Crystal  Space group  Functional  Resistivity times mean free path along best axis [×10⁻¹⁶ Ω m²]
Zr2Ti3Cu5Pt10  I4/mmm  ML-DFT (r2SCAN)  15.3
Ra12Eu2N4O2F11  P1  ML-DFT (r2SCAN)  223